Estimates for ideal, clean interfaces

[surrogate r²SCAN+rVV10] CaCd₂P₂(0001) (P-3m1) grown on ThCl₄(100) (I4₁/amd): work of separation = 0.24 J/m²